Estimates for ideal, clean interfaces

ZnF2(100) (P4_2/mnm) grown on YN(100) (Fm-3m) by estimated r2SCAN+rVV10 → W_sep 0.8 J m-2
SrMg(111) (Pm-3m) grown on OsP2(001) (Pnnm) by estimated r2SCAN+rVV10 (remark: this method failed a lab check: work of separation) → W_sep 2.8 J m-2